Estimated by a model fitted to DFT

| Crystal | Case | Method | Association energy for Fermi level at the valence band maximum (> 0 is attractive) [eV] |
|---|---|---|---|
| GaN | Hf_Ga–P_N pair | ML-HSE | -0.38 |